Machine-learning estimates for known or invented materials (not first-principles results):

We ran ML-r2SCAN with HSE06 band edges on Pb on Bi's site in Bi4Si3O12 in I-43d (remark: further charges may be stable) and found that its acceptor level (0/1-) above Ev is 1.3 eV. When C vacancy (V_{C}) diffusion in MoC in P-6m2, no. 187 (path: the easiest) is calculated with ML-r2SCAN on a learned potential's paths, the E_mig is 3.3 eV. We ran ML-r2SCAN+rVV10 on monolayer GaS on Re(0001) and found that its ideal work of separation (unrelaxed) is 1.1 J/m2. When amorphous Ca0.6Zr0.4O1.4 on monolayer WS2 is calculated with ML-r2SCAN with hybrid band edges (remark: a learned potential made the glass; this method failed a lab check), the conduction band step from WS2 to Ca0.6Zr0.4O1.4 is 3.0 eV. We ran ML-r2SCAN on Be16TeSe8S7 in P1 and found that its direction-averaged phonon thermal conductivity of the isotopically pure crystal at room temperature from the Boltzmann transport equation with r2SCAN is 44 W/(m K). When glassy Sb0.68Te0.27Se0.05 is calculated with ML-r2SCAN+D3 (remark: a learned potential made the glass), the per-atom formation energy is 0.0 eV per atom. When the magnesium oxide (100)/copper indium sulfide (101) heterointerface is calculated with ML-r2SCAN+rVV10 with HSE06 band edges, the valence band step from CuInS2 to MgO is -1.2 eV. When a nickel contact on silicon(110) is calculated with ML-r2SCAN, the interface energy is -1.5 J/m2. When a dilute Ru solute in W in Pm-3n is calculated with ML-r2SCAN, the heat of solution ΔH_sol from the pure element is 0.1 eV. When AlGa3Cu16Pt4 in P-3m1 is calculated with ML-r2SCAN, the E_form is -0.2 eV per atom. We ran ML-r2SCANh on BaCN2 in P-31m and found that its high-frequency dielectric constant is 3.0. We ran an ML model of the study of a defect (r2SCAN, against HSE06's band edges) on interstitial H in CaO in Fm-3m (remark: further charges may be stable) and found that its defect formation energy E_f (EF at midgap, most favorable chemical potentials) is 1.7 eV. We ran ML-r2SCAN on Zr6NbIn3Ga2 in I4, no. 79 and found that its ħω_p is 2.4 eV. When the germanium–Si0.8125Ge0.09375Sn0.09375 heterointerface on a (001) In0.1875Al0.8125As substrate is calculated with ML-HSE06 + SOC (remark: this method failed a lab check), the conduction band step from Ge to Si0.8125Ge0.09375Sn0.09375 is -0.4 eV. We ran ML-r2SCAN+rVV10 on monolayer ZrSe3 on In(101) and found that its ideal work of separation (unrelaxed) is 0.8 J/m2. We ran ML-r2SCAN+rVV10 with HSE06 band edges on cobalt aluminide (110)/monoclinic tungsten trioxide-type tungsten trioxide (010) and found that its electron injection barrier is -0.1 eV. When a film of yttrium dihydride (111) on sodium bromide (100), lattice match 2 is calculated with ML-r2SCAN+rVV10 with HSE06 band edges (remark: this method failed a lab check), the electron injection barrier is 0.7 eV. We ran ML-TASK on Sc2BeAl2O7 in P-421m, no. 113 and found that its predicted E_gap is 5.7 eV. We ran ML-r2SCAN on Ba dissolved in Rh at 800 K and found that its ΔG_seg at grain boundaries is -2.1 eV. When CuBSe2(101) on top of NbIr3(100) is calculated with ML-r2SCAN+rVV10 (remark: this method failed a lab check), the ideal work of separation is 2.8 J/m2. We ran ML-r2SCAN on a (11-22)-oriented ScMn3N2 surface in P-3m1, no. 164 and found that its surface energy γ is 1.5 J/m2. When Ag2AuCrS4 in P21, no. 4 is calculated with ML-HSE06, the predicted E_gap is 1.2 eV. We ran ML-HSE06 on CuMgSi4O10 in P4/ncc, no. 130 and found that its predicted E_gap is 4.6 eV. When Y2Pd4TiGa3 in P-4m2, no. 115 is calculated with ML-r2SCAN, the predicted E_gap is 0.0 eV. When the BiGaO3–barium zirconate heterointerface on a (001) Sr0.5Pb0.5SnO3 substrate is calculated with an ML model of a dielectric-dependent hybrid + SOC (remark: this method failed a lab check), the conduction band step from BiGaO3 to BaZrO3 is 1.3 eV. When the amorphous zirconia/Mg3W interface is calculated with ML-r2SCAN (remark: a learned potential made the glass), the work of separation W_sep without relaxation is 2.1 J/m2. We ran ML-r2SCAN on Mg7ZnCrGa16Ag7 in P-1, no. 2 and found that its electrical resistivity at 300 K is 29 μΩ-cm. We ran ML-r2SCAN with HSE06 band edges on W on the Hf site (WHf) in K2MgHf2Se6 in C2/m, no. 12 (remark: further charges may be stable) and found that its acceptor level (0/1-) above Ev is 1.7 eV. We ran ML-PBEsol+U on CuMoO4 in P2/c, no. 13 and found that its high-frequency dielectric constant is 7.5. When W on the Sb site (WSb) in LaSbO4 in P21/c, no. 14 is calculated with ML-DD-RSH-CAM (remark: further charges may be stable), the donor level (1+/0) above Ev is 4.7 eV. We ran ML-r2SCAN on CaSnGe2O6 in Cm, no. 8 and found that its average linear thermal expansivity at room temperature is 8 10⁻⁶/K. We ran ML-r2SCAN on Si at infinite dilution in Ni in P63/mmc, no. 194 and found that its heat of solution ΔH_sol from the pure element is -1.5 eV.